Surrogate-model predictions

When a Fm-3m Rh(111)/Im-3m Ta(100) stack is calculated with ML-r²SCAN+rVV10, the work of separation is 5.63 J/m2. When a R32 Ni3Se2(01-12)/Fm-3m VN(100) stack is calculated with ML-r²SCAN+rVV10, the work of separation is 0.64 J/m2. We ran ML-r²SCAN+rVV10 on C2/m Al2O3(100) on F-43m YNiBi(100) and found that its work of separation is 0.69 J/m2. When a Pm-3m RuAl(110)/P6/mmm YB2(10-11) stack is calculated with ML-r²SCAN+rVV10, the work of separation is 3.37 J/m2. When Pm-3m FeNi3(110) on Fm-3m Au(100) is calculated with ML-r²SCAN+rVV10, the work of separation is 3.37 J/m2. When a Fm-3m Ni(100)/I4/mmm Sr3Ti2O7(001) stack is calculated with ML-r²SCAN+rVV10 (remark: this method failed a lab check: work of separation), the work of separation is 0.94 J/m2. When I-4 Ni3P(101) on Pmmn Cu3Ge(001) is calculated with ML-r²SCAN+rVV10, the work of separation is 2.63 J/m2. We ran ML-r²SCAN+rVV10 on a Fm-3m TbAs(100)/C2/m Gd3BiO3(20-1) stack (remark: this method failed a lab check: work of separation) and found that its work of separation is 1.02 J/m2.